Surrogate-model predictions

- theta-Al₂O₃, P-Cl pair (P_O–Cl_O): ML-estimated HSE06 Eb for Cl_O[+] + P_O[3+] → (Cl_O–P_O)[4+] (> 0 is attractive) -0.83 eV
- β-Ga₂O₃ in C2/m, #12, Ge-C pair (Ge_Ga–C_Ga): ML-predicted HSE06 Eb for neutral pair from neutral constituents (> 0 is attractive) 0.46 eV
- HfZrO4 in Pc, Li on Zr's site next to interstitial H, an ordered alloy: ML-predicted HSE06 Eb for Fermi energy at the conduction band edge (> 0 is attractive) 0.02 eV
- HfO2 in Pca21, Cd on Hf's site next to interstitial F: ML-predicted HSE06 Eb for Cd_Hf[2−] + Fᵢ[−] → (Cd_Hf–Fᵢ)[3−] (> 0 is attractive) 0.06 eV
- diamond cubic Si in Fd3̄m, #227, Sn-Ca pair (Sn_Si–Ca_Si): estimated HSE06 Eb for neutral pair from neutral constituents (> 0 is attractive) 0.42 eV
- ZB GaAs, F-vacancy pair (Fᵢ–v_As): ML-HSE06 Eb for v_As[+] + Fᵢ[+] → (v_As–Fᵢ)[2+] (> 0 is attractive) 1.72 eV
- 4H-SiC, Se-Sc pair (Se_C–Sc_Si): ML-predicted HSE06 Eb for neutral pair from neutral constituents (> 0 is attractive) 3.11 eV
- α-Ge, Cl-Cl pair (Clᵢ–Clᵢ): surrogate HSE06 Eb for Clᵢ[0] + Clᵢ[0] → (Clᵢ–Clᵢ)[0] (> 0 is attractive) 1.04 eV